Neural-network predictions for materials that may not exist (not calculations)

[ML-DFT (r2SCAN)] film of zirconium digermanide on zinc oxide (10-10): interface energy = -1.5 J/m²